Surrogate-model predictions

ML-predicted HSE06 predicts that a single Li atom replacing Hf directly beside a single Si atom replacing O in monoclinic HfO2 has a pair binding energy (Li_Hf(-1) + Si_O(+6) → Li_Hf–Si_O(+5)) of 5.56 eV. surrogate HSE06 predicts that Be replacing a Si atom next to Hf on the C site in 4H-SiC has a binding energy of the complex formed via Be_Si(-1) + Hf_C(+1) → Be_Si–Hf_C(0) of 3.27 eV. surrogate HSE06 predicts that a nearest-neighbor pair of substitutional Mn on the Ga sublattice and substitutional Hf on the Ga sublattice in wurtzite GaN has a stabilization energy of the pair in Hf_Ga(+1) + Mn_Ga(-1) → Hf_Ga–Mn_Ga(0) of 0.62 eV. ML-HSE06 gives Ca on Si's site next to a vacancy of O in α-quartz SiO2 (P3221) a binding energy associated with Ca_Si(0) + v_O(+2) → Ca_Si–v_O(+2) of 3.63 eV. ML-estimated HSE06 predicts that P on O's site next to interstitial Cu in α-Al2O3 has a complex binding energy with E_F at mid-gap of 1.39 eV. ML-estimated HSE06 gives a nearest-neighbor pair of a Ga_i interstitial and a fluorine atom occupying an oxygen site in β-Ga2O3 an energy lowering upon pairing, F_O(+1) + Ga_i(+1) → F_O–Ga_i(+2) of -0.11 eV.